- RbTbS2 in Cmcm, S vacancy: ML-r²SCAN+rVV10 with HSE06 band edges (remark: further charges may be stable; 4f levels left out) trap level Et − Ev (+1/0) 2.82 eV
- (3 0 1̄) As₃Mg₂PSn₂ surface in No. 5: ML-r²SCAN valence band maximum below the vacuum level 5.34 eV
- Ga₄HfMg₂O₁₂Sn in No. 99: ML-r²SCAN (remark: without LO-TO splitting) highest-frequency Γ mode without LO–TO splitting 776 1/cm
- Li₃NbS₄ in No. 215: ML-r²SCAN ion-clamped dielectric constant (r²SCAN) 3.20
- platinum(001) on a zinc metatitanate (101̄4) substrate: ML-r²SCAN+rVV10 with HSE06 band edges barrier height ΦBn 2.00 eV
- amorphous Si66Ca34 oxynitride with 18% N: ML-r²SCAN (remark: a learned potential made the glass) total dielectric constant (electronic + ionic) 8.2
- SrCuOS in P63mc: ML-HSE06 formation energy per atom -1.53 eV/atom
- amorphous Ta21In50S29: ML-r²SCAN with HSE06's shift (remark: a learned potential made the glass; this method failed a lab check) predicted band gap energy by the Tauc method 1.31 eV
- calcium(001) on a lanthanum scandate (010) substrate: ML-r²SCAN+rVV10 (remark: this method failed a lab check) separation work 2.03 J/m^2
- glassy (TiO₂)₀.₆₁₁(Al₂O₃)₀.₂₄₃(Nb₂O₅)₀.₁₄₆: ML-r²SCAN (remark: a learned potential made the glass) total dielectric constant (electronic + ionic) 19.8
- (0 1 1̄) HgNi₂P₂S₈ surface in No. 2, from the bulk band edges: ML-r²SCAN+U valence band maximum below the vacuum level 6.05 eV
- niobium (Nb), dilute Al solute: ML-r²SCAN enthalpy of solution from the pure element -0.75 eV
- LaIr₅ in contact with O-terminated diamond(111): ML-r²SCAN with HSE06 band edges (remark: this method failed a lab check) barrier height ΦBn 4.05 eV
- (2 1 1) C₈H₂O₃Br₂ surface in No. 217, from the bulk band edges: ML-HSE06 valence band maximum below the vacuum level 6.94 eV
- K₂NaNbO₄ in No. 9: ML-r²SCAN average electron effective mass 0.61 m0
- (1 3 1) Cu₅Sn₂ surface in No. 63: ML-r²SCAN workfunction 4.55 eV
- FK₂Nb₃O₈Sn in No. 8: ML-r²SCAN0 predicted electronic band gap 1.40 eV
- magnesium germanium phosphide (101)/cubic lanthanum oxide (110) heterointerface: ML-r²SCAN+rVV10 with HSE06 band edges valence-band edge of MgGeP₂ above that of La₂O₃ 2.05 eV
- P63/mmc MoTe2(0001) on Fd-3m Pm(110), fit 3: ML-r²SCAN+rVV10 (remark: this method failed a lab check) ideal work of separation (W_sep) 1.32 J/m^2
- glassy Mg₀.₄₇Si₀.₃₃Sc₀.₂O₁.₀₄N₀.₂₆: ML-r²SCAN (remark: a learned potential made the glass) E_form -2.67 eV/atom
- Mg₃Sr₂Zn in No. 166: ML-r²SCAN plasma energy ħω_p 4.60 eV
- Cmcm ScSi(010) on P21/c As2Se3(010): ML-r²SCAN+rVV10 with HSE06 band edges (remark: this method failed a lab check) barrier height ΦBn 1.04 eV
- Sc2Nb6Al7Rh in Pm-3: ML-r²SCAN shear modulus 81 GPa
- Cu₂Mn₂Sn₃ in No. 62: ML-r²SCAN plasma energy ħω_p 3.21 eV